Machine-learning estimates for real and hypothetical materials (not simulated directly):

1. CsMnAs [P4/nmm], at a temperature of 300 K: ML-r²SCAN+rVV10 lattice thermal conductivity in 100 nm grains 2.3 W/(m K)
2. SrCaMnZrO6 [P2_1]: ML-r²SCAN+U shifted to the HSE06 gap Abbe number 17
3. K3CuIn2Cl6 [C2/m]: ML-r²SCAN+rVV10 shifted to the HSE06 gap estimated onset above band gap 0.13 eV
4. MgHg2CdTe4 [I-42m], La on Hg's site, in the growth that favours it most: ML-r²SCAN+rVV10 with HSE06 band edges (remark: further charges may be stable) formation energy with Fermi level at valence band top (charge +1) 0.7 eV